crystal  symmetry  case  method  remark  result
LiPbRhF$_6$  #163  -  ML-DFT-r2SCAN  -  CBM effective mass 4 m_0
ScRuGe  #189  -  ML-DFT-r2SCAN  -  formation enthalpy -0.9 eV atom⁻¹
In$_{0.6875}$Ga$_{0.3125}$As$_{0.8125}$P$_{0.1875}$/In$_{0.8125}$Ga$_{0.1875}$As$_{0.75}$Sb$_{0.25}$, pseudomorphic on InAs$_{0.75}$P$_{0.25}$(001)  -  -  ML-HSE06 + SOC  this method failed a lab check  electron barrier from In$_{0.6875}$Ga$_{0.3125}$As$_{0.8125}$P$_{0.1875}$ into In$_{0.8125}$Ga$_{0.1875}$As$_{0.75}$Sb$_{0.25}$ 0.0 eV
Pd$_9$Ge$_2$  #62  (100) slab  ML-DFT-r2SCAN  -  workfunction 4.7 eV
Ag$_2$CdSnSe$_3$S  #8  N$_\text{Se}$  ML-DFT-HSE06  further charges may be stable  trap level E$_t$ − E$_v$ (0/-) 0.4 eV
LuV2Al20  Fd-3m  -  ML-DFT-r2SCAN  -  ω$_p$ 2.7 eV
Mo2Pd  Pnnm  -  ML-DFT-r2SCAN  -  bulk modulus 245 GPa
a-Ta$_{0.85}$Si$_{0.15}$O$_{2.425}$  -  -  ML-DFT-r2SCAN  a learned potential made the glass  formation energy -2.9 eV atom⁻¹
Ba$_7$Si$_2$Sn$_2$PbO$_{16}$  #2  -  ML-DFT-HSE06  -  electronic dielectric constant 3.6
Zr$_7$Nb$_7$InSb  #11  -  ML-DFT-r2SCAN  -  bulk modulus 124 GPa
orthorhombic LaBO$_3$(100) contacted by 3C-Ag(111), coincidence cell 3  -  -  ML-r2SCAN+rVV10 with HSE06 band edges  this method failed a lab check  Schottky barrier to the conduction band 3.1 eV
Sb$_2$F$_7$  #11  -  ML-DD-RSH-CAM with spin-orbit coupling  -  estimated bandgap energy 7.6 eV
Tc$_3$ZnGa$_4$  #123  -  ML-DFT-r2SCAN  -  estimated bandgap energy 0.0 eV
NiMoO$_4$  #148  (10-11) slab  an ML model of the study of adsorption in HSE06 (starting from r2SCAN's structures)  -  energy of adsorption of OH from the Heyd–Scuseria–Ernzerhof (HSE06) functional 2.1 eV
Al6Si5As6  Cmcm  (041) surface, from the bulk band edges  ML-r2SCAN+rVV10  -  VBM depth below vacuum 5.1 eV
film of crystalline PdIr on HfSiO$_4$  -  -  ML-DFT-r2SCAN  a learned potential made the glass  unrelaxed interfacial separation energy per unit area 0.7 J m⁻²
LaErS$_3$  #5  -  ML-DFT-r2SCAN  without LO-TO splitting  highest-frequency Γ mode without LO–TO splitting 311 1/cm
Ca$_6$Sc$_3$CuPt$_3$S$_{13}$  #8  -  ML-DFT-r2SCAN  -  modulus of rigidity 32 GPa
interface between Na(110) and orthorhombic perovskite-structured YAlO$_3$(100)  -  -  ML-r2SCAN+rVV10 with HSE06 band edges  -  Schottky barrier to the conduction band 2.3 eV
TbSr$_2$Pt$_4$  #71  (100) slab  ML-DFT-r2SCAN  -  workfunction 3.1 eV
ZnGaAl$_3$  #74  -  ML-DFT-r2SCAN  -  formation enthalpy 0.1 eV atom⁻¹
orthorhombic Ag$_3$PS$_4$(100) contacted by cubic Ir(111)  -  -  ML-r2SCAN+rVV10 with HSE06 band edges  this method failed a lab check  Schottky barrier to the conduction band 1.1 eV
film of crystalline NbTiN$_2$ on ZrO$_2$, with 2 interfacial O atoms per nm²  -  -  ML-DFT-r2SCAN  a learned potential made the glass; this method failed a lab check  EWF 4.2 eV
Ba3InCrO6  P21  -  ML-r2SCAN+U and HSE06  -  static ε$_r$ 16